{"formula": "Fe(110) bonded to HfSi(210) (FeB structure)", "xc": "ML-r²SCAN+rVV10", "equilibrium interfacial distance d_0 [angstrom]": 1.82}
{"formula": "Ru(0001) on Zr-ended CaZrO3(010) (orthorhombic perovskite structure)", "xc": "ML-r²SCAN+rVV10", "equilibrium interfacial distance d_0 [angstrom]": 1.96}
{"formula": "Os(0001) on Ta2B(101) (CuAl2 structure)", "xc": "ML-r²SCAN+rVV10", "equilibrium interfacial distance d_0 [angstrom]": 1.96}
{"formula": "Hf(0001) bonded to SrF2(111) (fluorite structure)", "xc": "ML-r²SCAN+rVV10", "equilibrium interfacial distance d_0 [angstrom]": 2.09}